# Values estimated by a neural network for real and hypothetical materials (not first-principles results)

Formula & Space group & Method & Wavelength (dip in reflectance) [nm] \\
\hline
LiHoTlFeCu & C2/m & ML-r2SCAN & 516 \\
Pt6Cu5Zr & Immm & ML-r2SCAN & 586 \\
BaNa4NiBiN3 & F-43m & ML-r2SCAN & 554 \\
LaPtCuIn2 & P4/nmm & ML-r2SCAN & 419 \\
Zr3RhAu2 & Pmm2 & ML-r2SCAN & 425 \\
YZn4Mg3 & P4/mmm & ML-r2SCAN & 519 \\
Sc10Co2Si6W3 & Amm2 & ML-r2SCAN & 532 \\
Ta3Ti10Mn8Rh3 & P4mm & ML-r2SCAN & 489 \\